A fitted model's guesses (not simulated directly):

We ran ML-r2SCAN+rVV10 on amorphous (SiO2)0.742(B2O3)0.176(P2O5)0.082 (remark: a learned potential made the glass) and found that its density is 2.16 g/cc.

We ran ML-DFT-r2SCAN on Y2Au2In in P4/mbm and found that its shear modulus μ is 34.5 GPa.